Formula  Symmetry  Theory  Result
HfAs2O7  P-1  ML-r2SCAN meta-GGA  static εr 8.2
WMoB  Fmmm  ML-DFT (PBEsol)  predicted band gap Eg 0.00 eV
LaZn7Ga15Cu56Ni  C2/m  ML-r2SCAN meta-GGA  ΔEf -0.09 eV atom⁻¹
VSeCl3  P63/m  ML-r2SCAN+rVV10  ΔEf -1.17 eV atom⁻¹